Surrogate-model predictions

beta-silicon nitride, Ti_Si–Liᵢ / estimated hybrid DFT (HSE06) (remark: shallow levels aren't counted) / transition level ε(-2/-1) measured down from the CBM: 0.34 eV
HfO2 [Pca21], P on Hf's site next to interstitial Cr / ML-hybrid DFT (HSE06) (remark: shallow levels aren't counted) / transition level ε(-3/-2) measured down from the CBM: 1.07 eV
sapphire (alumina), Ag_Al–F_O / ML-estimated hybrid DFT (HSE06) (remark: shallow levels aren't counted) / transition level ε(0/+1) measured down from the CBM: 7.28 eV
anatase titanium dioxide, Y_Ti–Liᵢ / estimated hybrid DFT (HSE06) (remark: shallow levels aren't counted) / transition level ε(0/+1) measured down from the CBM: 2.74 eV
wurtzite zinc oxide [#186], Al_Zn–Si_O / estimated hybrid DFT (HSE06) (remark: shallow levels aren't counted) / transition level ε(+1/+3) measured down from the CBM: 2.08 eV
beta-Ga2O3 [C2/m], I on O's site next to Lu on Ga's site / ML-estimated hybrid DFT (HSE06) (remark: shallow levels aren't counted) / transition level ε(+2/+3) measured down from the CBM: 3.58 eV
2H-aluminum nitride, Ag_Al–Hf_Al / surrogate hybrid DFT (HSE06) (remark: shallow levels aren't counted) / transition level ε(0/+1) measured down from the CBM: 4.87 eV
zinc-blende ZnSe [F-43m], As on Se's site next to Li on Zn's site / ML-estimated hybrid DFT (HSE06) (remark: shallow levels aren't counted) / transition level ε(0/+1) measured down from the CBM: 2.41 eV